Estimated by a model fitted to DFT

ML-estimated DFT-HSE06 gives Te on O's site next to a vacancy of O in HfO2 in Pca21 (remark: shallow levels aren't counted) a transition level above valence band (0/-2) of 5.25 eV. surrogate DFT-HSE06 predicts that F on O's site next to interstitial Si in α-quartz SiO2 in P3221 (remark: shallow levels aren't counted) has a transition level above valence band (0/-1) of 6.16 eV. estimated DFT-HSE06 gives P_Si–Zn_Si in β-Si3N4 in No. 176 (remark: shallow levels aren't counted) a transition level above valence band (-3/-5) of 5.77 eV. surrogate DFT-HSE06 gives Be on Hf's site next to Be on Hf's site in HfZrO4 in Pc (an ordered alloy) (remark: shallow levels aren't counted) a transition level above valence band (0/-2) of 1.67 eV. ML-DFT-HSE06 predicts that Sc_Si–N_i in 4H-SiC (remark: shallow levels aren't counted) has a transition level above valence band (+1/0) of 0.62 eV. ML-predicted DFT-HSE06 gives P_Si–Sb_Si in sinoite (Si2N2O) (remark: shallow levels aren't counted) a transition level above valence band (-2/-4) of 6.49 eV. estimated DFT-HSE06 predicts that a defect pair of a Ge substitutional on Ga and a vanadium interstitial in β-Ga2O3 in No. 12 (remark: shallow levels aren't counted) has a transition level above valence band (+4/+3) of 1.67 eV. ML-predicted DFT-HSE06 predicts that In_Mg–Se_O in MgO in No. 225 (remark: shallow levels aren't counted) has a transition level above valence band (+2/+1) of 0.52 eV. surrogate DFT-HSE06 gives Nb_Zr–Fe_i in monoclinic ZrO2 (remark: shallow levels aren't counted) a transition level above valence band (+4/+3) of 1.39 eV. estimated DFT-HSE06 gives Cd_Al–Hf_Al in w-AlN (remark: shallow levels aren't counted) a transition level above valence band (0/-1) of 5.34 eV. ML-predicted DFT-HSE06 gives interstitial Cr next to interstitial Na in diamond cubic Si in Fd-3m (remark: shallow levels aren't counted) a transition level above valence band (+2/+1) of 0.66 eV. ML-DFT-HSE06 predicts that Be_In–Se_O in cubic In2O3 (remark: shallow levels aren't counted) has a transition level above valence band (+3/+1) of 1.42 eV. ML-DFT-HSE06 predicts that F_As–S_As in ZB GaAs (remark: shallow levels aren't counted) has a transition level above valence band (+1/-1) of 1.03 eV. ML-predicted DFT-HSE06 gives F_O–Mn_La in rhombohedral LaAlO3 in No. 167 (remark: shallow levels aren't counted) a transition level above valence band (+1/0) of 1.92 eV. ML-predicted DFT-HSE06 gives Hf_Al–Na_Al in sapphire (Al2O3) (remark: shallow levels aren't counted) a transition level above valence band (+1/0) of 0.9 eV. ML-estimated DFT-HSE06 gives La on Ga's site next to Na on Ga's site in wurtzite GaN in P63mc (remark: shallow levels aren't counted) a transition level above valence band (+1/0) of 0.5 eV.